Values estimated by a neural network for real and hypothetical materials (not simulated directly).

Formula & Theory & Remark & Density [g/cm³] \\
\hline
amorphous Co₄₆Ta₁₀B₄₄ (at.%) & ML-r2SCAN & a learned potential made the glass & 9.23 \\